Rough figures, taken from calculations and perturbed at random.

Property: energy relative to the main interface site (In site, third atomic layer of InP); system: Ga- or In-site Al at the In0.5Ga0.5As-on-InP(001) interface (sheet concentration of 1.43×10¹⁴ atoms/cm²); approximate HSE06 value: about -0.03 eV.
Within approximate HSE06, the energy for Ga-site substitution in the GaN interior with respect to the main interfacial site for Ga- or In-site Sc at the In0.25Ga0.75N-on-GaN(0001) interface (sheet concentration of 2.85×10¹⁴ atoms/cm²) (remark: a nearly equal site gives another shift) comes to 0.10 eV.
With exchange and correlation described by approximate r²SCAN, the energy for In-site substitution in the In0.5Al0.5As interior with respect to the main interfacial site for manganese incorporated on aluminum, gallium or indium sites at the interface between In0.5Al0.5As and the In0.5Ga0.5As(001) substrate (sheet concentration of 1.44×10¹⁴ atoms/cm²) is 0.22 eV.
Our approximate r²SCAN estimate of the relative energy (Si site in the 2nd Si atomic layer vs. main interface site) for a substitutional Al impurity (Ge or Si site) at the Ge-on-Si(001) interface (sheet concentration of 1.69×10¹⁴ atoms/cm²) is 0.41 eV.
Entry for a substitutional Ga impurity (Ge or Si site) at the Si0.5Ge0.5-on-Si(111) interface (sheet concentration of 1.95×10¹⁴ atoms/cm²) (remark: the alloy is an ordered stand-in): approximate r²SCAN energy change on moving the solute from the main interface site to a substitutional site in the 6th Si atomic layer = 0.3 eV.
Method: approximate r²SCAN; property: total energy with the impurity replacing Si in the interior of Si minus that with it at the main interface site; structure: Al in place of Ge or Si at the interface of Si0.5Ge0.5 on Si(001) (1.69×10¹⁴ per cm²) (remark: the alloy is an ordered stand-in); value: about 0.3 eV.
[approximate HSE06] The E(interstitial in Si interior) − E(main interface site) for Li in an interfacial interstitial site of the Ge-on-Si(110) heterostructure (sheet concentration of 1.59×10¹⁴ atoms/cm²) is about 0.08 eV.
Note on a substitutional Te impurity (Ge or Si site) at the Si0.75Ge0.25-on-Si(001) interface (sheet concentration of 1.69×10¹⁴ atoms/cm²) (remark: the alloy is an ordered stand-in): energy for Si-site substitution in the Si0.75Ge0.25 interior with respect to the main interfacial site with approximate r²SCAN is 0.03 eV.
